Within ML-DFT-r2SCAN, Ir₂Pd₅PtW (space group Pca2₁) is found to have a formation energy per atom of -0.08 eV atom⁻¹.
Within an ML model of a dielectric-dependent hybrid with spin–orbit coupling, the β-(Al₀.₆₂₅Ga₀.₃₇₅)₂O₃/β-Al₁.₅In₀.₂₅Ga₀.₂₅O₃ interface, strained to β-Al₀.₇₅In₀.₂₅GaO₃ (001) (remark: this method failed a lab check) is found to have a conduction-band edge of β-Al₁.₅In₀.₂₅Ga₀.₂₅O₃ above that of β-Al₁.₂₅Ga₀.₇₅O₃ of -0.22 eV.
A dilute S solute in Ta (space group Im-3m) was studied in ML-DFT-r2SCAN, where its heat of solution with respect to the pure elemental solute equals -0.08 eV.
Within ML-r2SCAN+rVV10 with HSE06 band edges, CdSb-type ZnAs(100) on orthorhombic BiVO₄(010) is found to have a valence-band edge of ZnAs above that of BiVO₄ of 2.96 eV.
a PdZnB(010) slab (space group Fdd2) was studied in an ML model of the study of adsorption in HSE06+D4 (starting from r2SCAN's structures), where its H adsorption energy (HSE06+D4) equals -0.48 eV.
Ge on Au's site in GeAuSF (space group Cmme) was studied in ML-DD-RSH-CAM (remark: further charges may be stable), where its (+/0) defect level above the top of the valence band equals 1.38 eV.
SnAlF₅ (space group Cc) was studied in ML-DFT-r2SCAN (remark: without LO-TO splitting), where its highest-frequency Γ mode without LO–TO splitting equals 670 cm-1.
amorphous Sn54Se46 was studied in ML-r2SCAN with HSE06's shift (remark: a learned potential made the glass; this method failed a lab check), where its estimated Tauc-plot optical bandgap equals 0.55 eV.
Within ML-r2SCAN+rVV10, the neutral Te vacancy in LiInSnTe₄ (space group I-4) (at the Te-rich extreme) is found to have an E_form of 1.48 eV.
GaN covered by a-Ge₀.₉Mg₀.₁O₁.₉ was studied in ML-r2SCAN with hybrid band edges (remark: a learned potential made the glass; this method failed a lab check), where its conduction-band edge of Ge₀.₉Mg₀.₁O₁.₉ above that of GaN equals 0.96 eV.
a-Ta₀.₅₉W₀.₄₁O₂.₇₀₅ was studied in ML-r2SCAN+rVV10 (remark: a learned potential made the glass), where its Young's modulus equals 60 GPa.
Within ML-r2SCAN+rVV10 with HSE06 band edges, the Ca vacancy in CaGa₆Se₁₀ (space group C2) (in the growth regime where the defect forms most readily) (remark: further charges may be stable) is found to have a formation energy ΔEf with the Fermi level at the center of the bandgap of 0.59 eV.